At the ML-r²SCAN+rVV10 level, amorphous Al39Si39P22 oxide (remark: a learned potential made the glass) shows a density of 2.43 g/cm³.

According to ML-r²SCAN+rVV10, Hf0.34Y0.27Si0.21La0.18O1.78 glass (remark: a learned potential made the glass) has a density of 6.34 g/cm³.

At the ML-r²SCAN+rVV10 level, amorphous Ge11Ti43Te46 (remark: a learned potential made the glass) shows a density of 5.25 g/cm³.

According to ML-r²SCAN+rVV10, amorphous Ge27Te68S5 (remark: a learned potential made the glass) has a density of 5.26 g/cm³.

At the ML-r²SCAN+rVV10 level, amorphous Al62Zn30Sr8 oxide (remark: a learned potential made the glass) shows a density of 3.82 g/cm³.

At the ML-r²SCAN+rVV10 level, P0.56In0.23Al0.21O2.06 glass (remark: a learned potential made the glass) shows a density of 3.39 g/cm³.

According to ML-r²SCAN+rVV10, Al0.77Si0.13B0.1O1.56 glass (remark: a learned potential made the glass) has a density of 2.95 g/cm³.

According to ML-r²SCAN+rVV10, Hf0.56Ti0.22La0.22O1.89 glass (remark: a learned potential made the glass) has a density of 7.56 g/cm³.

According to ML-r2SCAN meta-GGA, Zr0.61Pd0.39 glass (remark: a learned potential made the glass) has a density of 8.18 g/cm³.

According to ML-r²SCAN+rVV10, Te0.62In0.22Si0.16O1.89 glass (remark: a learned potential made the glass) has a density of 5.27 g/cm³.

According to ML-r²SCAN+rVV10, Se0.69Te0.24Ge0.07 glass (remark: a learned potential made the glass) has a density of 4.67 g/cm³.

At the ML-r²SCAN+rVV10 level, hafnium phosphorus oxynitride glass (Hf0.56P0.44O1.873N0.231) (remark: a learned potential made the glass) shows a density of 6.13 g/cm³.

According to ML-r²SCAN+rVV10, amorphous B55Cr36Y9 oxide (remark: a learned potential made the glass) has a density of 3.36 g/cm³.

At the ML-r²SCAN+rVV10 level, amorphous N60Hf40 oxide (remark: a learned potential made the glass) shows a density of 5.60 g/cm³.

At the ML-r²SCAN+rVV10 level, Si0.79B0.11Zn0.1O1.84 glass (remark: a learned potential made the glass) shows a density of 2.36 g/cm³.

At the ML-r²SCAN+rVV10 level, Ge0.5Se0.44In0.06 glass (remark: a learned potential made the glass) shows a density of 5.01 g/cm³.